ML estimates for materials that may not exist (not first-principles results)

| Compound | Space group | System | Theory | Result |
|---|---|---|---|---|
| I2 O2 Pb3 | Pnma | (2 0 1) face, from the bulk band edges | ML-DFT-HSE06 | E_vac − E_VBM 6.16 eV |
| Hf3Ir3GaSn2 | F-43m | (100) surface | ML-DFT-r2SCAN | surface energy σ 1.88 J m⁻² |